| Compound | Symmetry | Case | Method | Remark | Result |
|---|---|---|---|---|---|
| Pd5Te4 | P2 | (0 1 0) facet | ML-r2SCAN | - | WF 4.85 eV |
| NiCuInMn | P4/nmm | - | ML-r2SCAN | - | bulk elastic modulus 121 GPa |
| BiCu2Y2 | P4/mbm | - | ML-r2SCAN | - | αV/3 at 300 K 15.2 10⁻⁶/K |
| V6Si2O13 | P-1 | - | ML-HSE06, on the structure from r2SCAN+U | - | high-frequency dielectric constant ε∞ 4.38 |
| ScZr2Al2 | P4/mbm | - | ML-r2SCAN | - | shear elastic modulus 66 GPa |
| Sc4Ge5Si2 | P2/m | - | ML-r2SCAN | - | predicted electronic band gap 0.00 eV |
| InNi2Tb2 | P4/mbm | - | ML-r2SCAN | - | shear elastic modulus 39.0 GPa |
| ScIn3 on Ge(001) | - | - | ML-r2SCAN with HSE06 band edges | this method failed a lab check | φBn 0.24 eV |